Surrogate-model predictions for materials that may not exist

## Sr5Ca8Sn8Pt6Rh2 in R-3m
ML-r²SCAN results
cohesion energy calculated with SO coupling: 4.00 eV per atom

## Zr2Al2VTe9 in C2/m
ML-r2SCAN+rVV10 results
cohesion energy calculated with SO coupling: 3.84 eV per atom

## PdMoAl6 in P4/mmm
ML-r²SCAN results
cohesion energy calculated with SO coupling: 4.30 eV per atom

## MnZn in R-3m
ML-r²SCAN results
cohesion energy calculated with SO coupling: 2.51 eV per atom

## Ba3TeS2 in Immm
ML-r2SCAN+rVV10 results
cohesion energy calculated with SO coupling: 4.78 eV per atom

## La2Pt3NiSi4 in P-4m2
ML-r²SCAN results
cohesion energy calculated with SO coupling: 5.70 eV per atom

## MgNiBi2BS2O in Fdd2
ML-r²SCAN results
cohesion energy calculated with SO coupling: 3.89 eV per atom

## CsTcO2Cl4 in P2_1/c
ML-r²SCAN results
cohesion energy calculated with SO coupling: 3.61 eV per atom

## Y3Rh2AgIn3 in P-62m
ML-r²SCAN results
cohesion energy calculated with SO coupling: 4.34 eV per atom

## Ta7InRh3W7 in Fd-3m
ML-r²SCAN results
cohesion energy calculated with SO coupling: 7.09 eV per atom

## VNbIn4 in I4/mcm
ML-r²SCAN results
cohesion energy calculated with SO coupling: 3.36 eV per atom

## Li4Yb6C6N9 in Pmmm
ML-r²SCAN results
cohesion energy calculated with SO coupling: 5.24 eV per atom

## K2Pd3PtS6 in R-3m
ML-r2SCAN+rVV10 results
cohesion energy calculated with SO coupling: 3.97 eV per atom

## Ba2ZnGaN in P2_1/m
ML-r2SCAN+rVV10 results
cohesion energy calculated with SO coupling: 3.30 eV per atom

## CuSn2SeS3 in R-3m
ML-r²SCAN results
cohesion energy calculated with SO coupling: 3.46 eV per atom

## Y2Pt4Zn3Al in P-4m2
ML-r²SCAN results
cohesion energy calculated with SO coupling: 4.61 eV per atom

## LaAu6Al3 in P1
ML-r²SCAN results
cohesion energy calculated with SO coupling: 4.19 eV per atom

## Ca3GaPd in I-4m2
ML-r2SCAN+rVV10 results
cohesion energy calculated with SO coupling: 3.28 eV per atom

## Ba2Ni4MgSn3 in P-4m2
ML-r²SCAN results
cohesion energy calculated with SO coupling: 3.61 eV per atom

## Sb5AuS8 in I-4
ML-r2SCAN+rVV10 results
cohesion energy calculated with SO coupling: 3.16 eV per atom

## SeHf2CaAs4 in P4/mmm
ML-r²SCAN results
cohesion energy calculated with SO coupling: 4.52 eV per atom

## Sc4Pt3Cu in R-3m
ML-r²SCAN results
cohesion energy calculated with SO coupling: 5.49 eV per atom

## Ag3TeS2 in I4/mmm
ML-r2SCAN+rVV10 results
cohesion energy calculated with SO coupling: 2.97 eV per atom

## Ta2PtAl3 in R-3m
ML-r²SCAN results
cohesion energy calculated with SO coupling: 5.86 eV per atom

## Mg2Cu8Bi in C2/m
ML-r²SCAN results
cohesion energy calculated with SO coupling: 3.23 eV per atom

## Sc4CoRh2Au in R-3m
ML-r²SCAN results
cohesion energy calculated with SO coupling: 5.14 eV per atom

## Pt5SnTe in P4/mmm
ML-r²SCAN results
cohesion energy calculated with SO coupling: 4.61 eV per atom

## O (oxygen) in R-3m
ML-r2SCAN+rVV10 results
cohesion energy calculated with SO coupling: 3.34 eV per atom

## Ba6TaGa2Si3 in C2/m
ML-r²SCAN results
cohesion energy calculated with SO coupling: 3.65 eV per atom

## Ca3Hf9Ag2Pd4 in C222_1
ML-r²SCAN results
cohesion energy calculated with SO coupling: 4.92 eV per atom

## CRuPtGa in I-4m2
ML-r²SCAN results
cohesion energy calculated with SO coupling: 5.47 eV per atom